Surrogate-model predictions

Crystal  Space group  System  Functional  Remark  Result
molybdenum  -  molybdenum-vacancy-assisted migration of molybdenum-site boron  estimated r²SCAN  -  migration barrier 1.36 eV
C  Fd-3m  Al on C's site next to Li on C's site  ML-predicted HSE06  shallow levels aren't counted  (1-/2-) charge transition level above the VBM 2.77 eV